Surrogate-model predictions

{"compound": "ZnSnP2(101) (I-42d)/ZnCN2(110) (I-42d)", "method": "estimated r2SCAN+rVV10", "work of separation W_sep [J m-2]": 0.85}
{"compound": "K2PtS2(001) (Immm)/K2SnCl6(100) (Fm-3m)", "method": "estimated r2SCAN+rVV10", "work of separation W_sep [J m-2]": 0.41}
{"compound": "Fm-3m Pd(111) on I4/mcm V5Si3(100)", "method": "estimated r2SCAN+rVV10", "work of separation W_sep [J m-2]": 4.91}
{"compound": "YCuO2(11-22) (P63/mmc)/BaSnO3(100) (Pm-3m)", "method": "estimated r2SCAN+rVV10", "work of separation W_sep [J m-2]": 2.08}